Values estimated by a neural network for known or invented materials

Compound  Theory  Remark  Result
LaScO3/SrSnO3 heterojunction on SrZrO3(001)  an ML model of a dielectric-dependent hybrid + spin-orbit coupling  this method failed a lab check  conduction band offset Ec(SrSnO3) − Ec(LaScO3) -2.68 eV
SrxPb1−xZrO3 (x = 0.5)/SrHfxSn1−xO3 (x = 0.25) heterojunction on BaZrO3(001)  an ML model of a dielectric-dependent hybrid + spin-orbit coupling  this method failed a lab check  conduction band offset Ec(SrHf0.25Sn0.75O3) − Ec(Sr0.5Pb0.5ZrO3) -0.80 eV
LaScO3/CaSnO3 heterojunction on CaZrO3(001)  an ML model of a dielectric-dependent hybrid + spin-orbit coupling  this method failed a lab check  conduction band offset Ec(CaSnO3) − Ec(LaScO3) -2.31 eV
La0.5Bi0.5Al0.75Sc0.25O3/KNbO3 heterojunction on BaSnO3(001)  an ML model of a dielectric-dependent hybrid + spin-orbit coupling  this method failed a lab check  conduction band offset Ec(KNbO3) − Ec(La0.5Bi0.5Al0.75Sc0.25O3) -1.35 eV
LaSc0.75In0.25O3/BaSnO3 on YInO3(001)  an ML model of a dielectric-dependent hybrid + spin-orbit coupling  this method failed a lab check  conduction band offset Ec(BaSnO3) − Ec(LaSc0.75In0.25O3) -3.56 eV
β-Al1.5Ga0.5O3/β-Ga2O3 on β-Al0.75In0.5Ga0.75O3(001)  an ML model of a dielectric-dependent hybrid + spin-orbit coupling  this method failed a lab check  conduction band offset Ec(β-Ga2O3) − Ec(β-Al1.5Ga0.5O3) -1.23 eV
NaTaO3/SrSnO3 heterojunction on BaTiO3(001)  an ML model of a dielectric-dependent hybrid + spin-orbit coupling  this method failed a lab check  conduction band offset Ec(SrSnO3) − Ec(NaTaO3) -0.14 eV
β-Al0.5In0.25Ga1.25O3/β-(AlxIn1−x)2O3 (x = 0.75) heterojunction on β-Al0.25Ga1.75O3(010)  an ML model of a dielectric-dependent hybrid + spin-orbit coupling  this method failed a lab check  conduction band offset Ec(β-Al1.5In0.5O3) − Ec(β-Al0.5In0.25Ga1.25O3) 0.57 eV
PbSnO3/AgTaxNb1−xO3 (x = 0.5) heterojunction on AgTa0.25Nb0.75O3(001)  an ML model of a dielectric-dependent hybrid + spin-orbit coupling  this method failed a lab check  conduction band offset Ec(AgTa0.5Nb0.5O3) − Ec(PbSnO3) -0.35 eV
KNbO3/PbHfxTi1−xO3 (x = 0.5) heterojunction on NaNbO3(001)  an ML model of a dielectric-dependent hybrid + spin-orbit coupling  this method failed a lab check  conduction band offset Ec(PbHf0.5Ti0.5O3) − Ec(KNbO3) 1.18 eV
BaxPb1−xTiO3 (x = 0.5)/KTaO3 heterojunction on K0.5Ag0.5NbO3(001)  an ML model of a dielectric-dependent hybrid + spin-orbit coupling  this method failed a lab check  conduction band offset Ec(KTaO3) − Ec(Ba0.5Pb0.5TiO3) 0.24 eV
LaAlO3/LaIn0.5Lu0.5O3 on SrSnO3(001)  an ML model of a dielectric-dependent hybrid + spin-orbit coupling  this method failed a lab check  conduction band offset Ec(LaIn0.5Lu0.5O3) − Ec(LaAlO3) 0.98 eV